Estimated by a model fitted to DFT

surrogate r2SCAN+rVV10 run on hexagonal HfB2 (10-11) deposited on rhombohedral ZnTiO3 (0001) (remark: this method failed a lab check: work of separation) finished: work of separation W_sep = 1.73 J m-2
surrogate r2SCAN+rVV10 run on orthorhombic NiSi (111) deposited on phase III KNO3 (11-20) (remark: this method failed a lab check: work of separation) finished: work of separation W_sep = 0.83 J m-2